formula; symmetry; system; functional; remark; result
HfZr2Sn2; P4/mbm; -; ML-DFT-r2SCAN; without LO-TO splitting; highest Γ-point phonon frequency 228 cm^-1
amorphous C-Fe (42 at.% Fe, balance C, 2.110 g/cc); -; -; ML-r2SCAN+rVV10; a learned potential made the glass; formation energy 0.57 eV per atom
In0.1875Al0.375Ga0.4375N/Al0.0625Ga0.9375N on GaN(0001); -; -; ML-HSE06 + SOC; this method failed a lab check; band offset VBM(first layer) − VBM(second layer) 0.01 eV
CrPd6Au5; P2/m; -; ML-DFT-r2SCAN; -; enthalpy of formation -0.12 eV per atom
PrAg₂Ge₃; P6/mmm; -; ML-DFT-PBEsol; -; shear modulus of elasticity 30.8 GPa
NaCaBiWO₆; R3; -; ML-DFT-r2SCAN; -; electron effective mass m* 1.89 m_0
Cu(111)/BaSO₄(100); -; -; ML-r2SCAN+rVV10; this method failed a lab check; work of separation 0.48 J m⁻²
ErV (100) surface; Cmcm; -; ML-r2SCAN+rVV10; -; E_surf 1.20 J m⁻²
Nb₄AlC₃(0001)/Zn₂SnO₄(010) [spinel (110)] interface; -; -; ML-r2SCAN+rVV10; this method failed a lab check; work of separation 3.85 J m⁻²
MgB₉N(10-11) with a NiTe₂(0001) overlayer; -; -; ML-r2SCAN+rVV10 with HSE06 band edges; this method failed a lab check; n-type Schottky barrier height 1.32 eV
LiMnTiF₆; P321; -; ML-r2SCAN+U; -; hole effective mass 28.2 m_0
1L-Bi₂Se₃ in contact with Sb(01-12); -; -; ML-r2SCAN+rVV10; -; energy per unit area to separate the interface into unrelaxed slabs 0.34 J m⁻²
KHg₄In₅Se₆S₆ (1-10) surface; P1; -; ML-DFT-r2SCAN; -; E_surf 0.32 J m⁻²
Ta₆CrLi₂; C2/m; -; ML-DFT-r2SCAN; -; enthalpy of formation 0.16 eV per atom
amorphous Co-B-Si (27 at.% B and 15 at.% Si, balance Co); -; -; ML-DFT-r2SCAN; a learned potential made the glass; formation energy -0.10 eV per atom
K₃Li₃In₂Se₆; P4/nmm; -; ML-r2SCAN+rVV10; -; Tr(κL)/3 of the isotopically pure material at 300 K (BTE, r2SCAN functional) 1.01 W/mK
amorphous Ge-Sb-As (22 at.% Sb and 21 at.% As, balance Ge); -; -; ML-r2SCAN with HSE06's shift; "a learned potential made the glass; this method failed a lab check"; estimated Tauc gap energy ET 0.31 eV
HoZrSbTe₂O₁₀ (10-1) surface; C2/m; from the bulk band edges; ML-DFT-HSE06; 4f levels left out; VBM depth below vacuum 6.87 eV
Ca₂HfTe₄; P2₁/c; -; ML-r2SCAN+rVV10; -; electron effective mass m* 0.78 m_0
Mn₂Si₈Se; P6₃/mmc; -; ML-DFT-r2SCAN; -; free-carrier plasma frequency 1.81 eV
crystalline VTiN₂ on top of amorphous ZrO₂; -; -; ML-DFT-r2SCAN; a learned potential made the glass; work per unit area to separate the interface without relaxation 1.82 J m⁻²
Y4Sc3S8; R-3m; neutral S vacancy, S-rich; ML-DFT-r2SCAN; -; formation energy E_f 4.74 eV
amorphous silicon lanthanum oxide (La/(Si+La) = 0.44); -; -; ML-DFT-r2SCAN; a learned potential made the glass; static relative permittivity εr 12.6
amorphous Ta2O5 on monolayer WS2; -; -; ML-r2SCAN with hybrid band edges; "a learned potential made the glass; this method failed a lab check"; conduction band discontinuity (insulator minus the semiconductor) 0.65 eV